Estimates, from a fitted model

Columns: ML-estimated hardness [gigapascals]; ML-estimated total thermal conductivity [W/(m K)]; ML-estimated mean atomic volume [Å³ per atom]
HfTaAl4ZrMo = 6.9 18.8 17.31
Sc2Ge = 5.7 5.4 20.4
B1.1Pt0.3Au0.7 = 8.5 20.1 11.61
PtNbMoW = 6.6 19.8 15.86
BaCd(CO3)2 = 2.76 2.07 13.27
PtSb0.5415In0.0285Bi1.35 = 4.57 2.58 24.5
Sm0.15Tm0.85 = 0.63 9.1 30.6
HfNbSm = 2.15 10.5 24.2
Ti0.3Zr0.7Cu2 = 5.2 18.9 14.63
CuTe4Rh2 = 2.93 4.61 22.7
Mn0.9Fe0.1TiO3 = 6.4 3.53 10.94
Ta3Pt2 = 7.5 9.2 16.67
ScW2 = 8.7 31.5 18.11
MnSnAs2 = 2.43 8.4 22.5
Cu4Nb3 (Immm) = 4.76 37.0 14.52
Eu2Zn7Ni6Sb10 = 4.48 13.8 20.0
Ag3SbSe3 = 1.07 0.258 24.0
Si3Al14 = 2.43 109 16.40
B4VY = 22.0 15.3 9.98
ZrFeNi0.8Co0.2 = 8.3 10.1 14.63
Co5GaB2 = 9.9 17.5 9.82
Pt3W (Pmmn) = 5.01 22.2 14.95
Ta0.6Mo0.4 = 4.21 69 16.96
TiPd2 = 3.08 24.7 15.06
CuGeS3 = 2.40 2.41 20.7
Mo7Cd6 = 2.68 31.8 17.86
Hf0.91Ti0.09B2 = 21.6 98 9.81
Zr5Ni3 = 6.4 7.0 18.23
Ca4Nb2Al2SiO14 = 11.6 1.99 11.45
Re0.03Ta0.97 = 1.96 38.2 18.00